Surrogate-model predictions (not first-principles results).

ML-r²SCAN predicts that the (100) surface of Fe2CoB (space group I-4) has an adsorption energy of H by r2SCAN of -0.67 eV.
an ML model of the study of adsorption in HSE06+D4 (starting from r2SCAN's structures) predicts that the (110) surface of Al2GeSe (space group Pna21) has an adsorption energy of H by HSE06+D4 of -0.17 eV.
an ML model of the study of adsorption in HSE06 (starting from r2SCAN+rVV10's structures) gives the (100) surface of NiNb2O3 (space group P4/mmm) an adsorption energy of H by HSE06 of -0.71 eV.
ML-RPBE predicts that the (101) surface of C9H12O5 (space group P21) has an adsorption energy of OH by RPBE of 1.44 eV.
ML-RPBE predicts that the (11-1) surface of OsAl15Bi8As8 (space group C2) has an adsorption energy of CH3 by RPBE of 0.37 eV.
ML-BEEF-vdW, on RPBE's structures gives the (10-11) surface of SrGaNi2Ge3 (space group R-3m) an adsorption energy of N by BEEF-vdW of 0.50 eV.
ML-RPBE gives the (001) surface of SnCu2B2 (space group I4/mmm) an adsorption energy of OH by RPBE of 0.21 eV.
an ML model of the study of adsorption in HSE06 (starting from r2SCAN's structures) predicts that the (111) surface of Ca3Cu20As6 (space group Fm-3m) has an adsorption energy of NH3 by HSE06 of -0.87 eV.
ML-r²SCAN predicts that the (112) surface of RhB (space group I41/amd) has an adsorption energy of NH3 by r2SCAN of -1.20 eV.
ML-RPBE gives the (10-1) surface of Sr5Ag (space group C2/m) an adsorption energy of OH by RPBE of -2.15 eV.
an ML model of the study of adsorption in HSE06 (starting from r2SCAN+rVV10's structures) predicts that the (102) surface of Mg2ZrTiAgPb (space group P4/nmm) has an adsorption energy of CO by HSE06 of -2.38 eV.
ML-RPBE gives the (100) surface of SnCo3C (space group Pm-3m) an adsorption energy of OH by RPBE of 0.06 eV.
an ML model of the study of adsorption in HSE06+D4 (starting from r2SCAN+rVV10's structures) predicts that the (100) surface of Hg4O3 (space group Pm-3m) has an adsorption energy of O by HSE06+D4 of 3.34 eV.
ML-BEEF-vdW, on RPBE's structures gives the (100) surface of GaPt3 (space group P-1) an adsorption energy of CO by BEEF-vdW of -1.43 eV.
an ML model of the study of adsorption in HSE06 (starting from r2SCAN+rVV10's structures) predicts that the (10-10) surface of CsGaSe3 (space group R-3) has an adsorption energy of O by HSE06 of 1.93 eV.
ML-RPBE predicts that the (001) surface of La2Al2In3Ga2Ag (space group P4/nmm) has an adsorption energy of OH by RPBE of -0.61 eV.
an ML model of the study of adsorption in HSE06 (starting from r2SCAN's structures) gives the (01-18) surface of TaNbVMoC4 (space group R-3m) an adsorption energy of S by HSE06 of -1.21 eV.
an ML model of the study of adsorption in HSE06 (starting from r2SCAN's structures) predicts that the (130) surface of Ca2PdNi2 (space group Cmc21) has an adsorption energy of S by HSE06 of -2.77 eV.
an ML model of the study of adsorption in HSE06 (starting from r2SCAN+rVV10's structures) predicts that the (0001) surface of ScNd5Mg3 (space group P63/mcm) has an adsorption energy of CO by HSE06 of -2.63 eV.
an ML model of the study of adsorption in HSE06 (starting from r2SCAN's structures) predicts that the (10-10) surface of Ti4GaC3 (space group P63/mmc) has an adsorption energy of H by HSE06 of -0.71 eV.
an ML model of the study of adsorption in HSE06 (starting from r2SCAN's structures) predicts that the (010) surface of Ge4TaN5 (space group Immm) has an adsorption energy of H by HSE06 of -0.34 eV.
ML-RPBE predicts that the (100) surface of Ho2Ta2Cu13Rh (space group P1) has an adsorption energy of H by RPBE of -0.61 eV.
ML-RPBE gives the (001) surface of Y3Ni4Zn7 (space group C2/m) an adsorption energy of H by RPBE of -0.45 eV.
ML-r²SCAN gives the (0001) surface of Tl2SrTe2 (space group P-3m1) an adsorption energy of F by r2SCAN of 0.34 eV.